CaTeO₄ (calcium tellurate) (Pbcn) / ML-DD-r²SCANH with spin-orbit coupling / predicted band gap 5.99 eV
CoTiW₂S₆ (Pmmn) / ML-DFT-HSE06 / predicted band gap 0.31 eV
MnV4O12 (P1) / ML-DFT-HSE06 / predicted band gap 2.95 eV
MnCrF₅ (Pbca) / ML-DFT-HSE06 / predicted band gap 4.32 eV
C₆H₁₅N₃O₉ (P2₁) / ML-DFT-HSE06 / predicted band gap 5.71 eV
CsMnO (Cmcm) / ML-DFT-HSE06 / predicted band gap 1.28 eV
Cs₄YScBi₂Te₈ (P2/m) / ML-DFT-HSE06 / predicted band gap 1.85 eV
Y₁₅Si₆Te₄N₂ (Cmce) / ML-DFT-HSE06 / predicted band gap 0.00 eV
Nb₉O₂S₃ (P2₁/m) / ML-DFT-HSE06 / predicted band gap 0.00 eV
C11H19ClN2Pd (P-1) / ML-DFT-HSE06 / predicted band gap 4.15 eV
Mg3GaN (Pm-3m) / ML-DFT-HSE06 / predicted band gap 0.00 eV
Ba₁₁Zn₃B₆Sb₁₀O₄₂ (C2) / an ML model of an optimally tuned hybrid with spin-orbit coupling / predicted band gap 3.17 eV
LiAgZnSiO₄ (I4̄) / ML-DFT-HSE06 / predicted band gap 2.97 eV
K₂Au₂P₂Se₆ (C2/m) / ML-DFT-HSE06 / predicted band gap 1.72 eV
Mg₁₃Ta₉NbO₃₉ (P1̄) / ML-DFT-HSE06 / predicted band gap 3.16 eV
Li₂BeSn₂O₆ (Fdd2) / ML-DFT-HSE06 / predicted band gap 4.21 eV
KCaSF (Pnma) / ML-DFT-HSE06 / predicted band gap 4.29 eV
K3TlCe2O6 (C2/m) / ML-DFT-HSE06 / predicted band gap 2.80 eV
TiVRe₂Tc₂N₄ (P1) / ML-DFT-HSE06 / predicted band gap 0.00 eV
Ba₂NbVS₆ (Fd3̄m) / ML-DFT-HSE06 / predicted band gap 0.32 eV
Zn₃Ga₆RuSeS₁₃ (Pbcm) / ML-DFT-HSE06 / predicted band gap 1.84 eV
Ni3Mn4CuP4 (P4/nmm) / ML-DFT-HSE06 / predicted band gap 0.00 eV
LaScGa₂O₆ (Pmc2₁) / ML-DFT-HSE06 / predicted band gap 5.51 eV
AlV₂GeO₆ (P3̄m1) / ML-DFT-HSE06 / predicted band gap 1.27 eV
Tl2Ba3Te4 (C2/c) / ML-G0W0 with spin-orbit coupling / predicted band gap 2.28 eV
Mg₃Al₂N₄ (C2/c) / ML-GW (G0W0@r²SCAN) / predicted band gap 4.64 eV
Hf₁₅NbO₃₂ (P1) / ML-DFT-HSE06 / predicted band gap 2.13 eV
Sr₃InPt₂O₉ (R3̄) / ML-DFT-HSE06 / predicted band gap 0.00 eV
SrLa₄Ti₄GeO₁₇ (P3̄c1) / ML-DFT-HSE06 / predicted band gap 4.33 eV
Hg₃Cd₄O₆(OH)Cl (P1̄) / ML-DFT-HSE06 / predicted band gap 2.12 eV
Cs₂Y₃BO₄N₂ (R3̄m) / ML-DFT-HSE06 / predicted band gap 3.65 eV
C16H17F3N2O2 (P-1) / ML-HSE06+D3 / predicted band gap 4.23 eV